Output of a DFT surrogate for known or invented materials (not calculations):

[ML-r²SCAN+U] TiClCu₂F₈ (No. 82): predicted VBM–CBM gap = 0.20 eV
[ML-r2SCAN] Pt₂Hf₂Y (No. 139), (100) face: work function Φ = 3.58 eV